Estimated by a model fitted to DFT

## NiMnSb(111) deposited on InBi(102)
ML-predicted r2SCAN+rVV10 results
work of interfacial separation: 1.66 J/m²

## Pm-3m YPt3(100) on P42/mnm ZnSb2O6(100)
ML-predicted r2SCAN+rVV10 results
remark: this method failed a lab check: work of separation
work of interfacial separation: 2.57 J/m²